Estimates, from a fitted model

# ML-estimated a-axis lattice constant [Å]; ML-estimated bulk modulus [GPa]; ML-estimated average atomic volume [Å³/atom]; ML-estimated Young's modulus [gigapascals]; ML-estimated room-temperature thermal conductivity [W/m·K]
NaNb6I11 (P6_322) is 10.7 24 32 30 1.0
RuC2Br2O2 (R-3) is 9.9 10 21 17 2.8
YRh3B0.14C0.86 (Pm-3m) is 4.11 200 14.1 190 4.7
P3H8O8S2 (P4bm) is 8.2 14 11.8 22 1.6
DyFeBi (F-43m) is 6.7 75 23 100 2.7
CdTe4SiAg2 (I-42m) is 6.28 43 30 40 0.63
Rb0.25Cs0.75C3 (I4/mcm) is 7.9 22 23 25 3.0
ScAsPd (P-62m) is 7.0 120 17.0 150 3.7
La2Si3S3N4 (P-42_1m) is 8.2 90 16.8 130 4.2
Hf0.42Ta0.58 (Im-3m) is 3.58 140 19.9 100 17
Mg2FeCuO4 (Fm-3m) is 4.09 140 10.3 180 6.3
SmSiAu (P6_3mc) is 4.33 100 21 130 10
CaTiP4Cu4O17 (P42_12) is 9.7 90 11.6 130 2.5
GaNiRhS (Fm-3m) is 5.63 130 14.1 130 6.1
PrB2Pt2N (I4/mmm) is 3.91 210 13.1 220 11
CsFe3H6Se2O14 (R-3m) is 6.4 49 11.4 67 2.6
BaPdCl6 (R-3m) is 9.0 27 25 29 1.1
Cu2TiSi2 (P-3m1) is 3.70 140 13.5 190 18
Tb3Sn3Ge2Cu (P-62m) is 6.6 76 23 100 11
ZrCu4.6Pd0.4 (F-43m) is 7.4 150 13.5 170 18
K2FeC4N4 (R-3c) is 9.3 27 17.9 35 2.1
NaSmSe2 (R-3m) is 4.18 39 26 60 2.4
Rb4P6Te3O24 (R-3c) is 8.2 30 15.5 49 1.8
MnPr6S2 (P-62m) is 9.8 54 27 68 1.4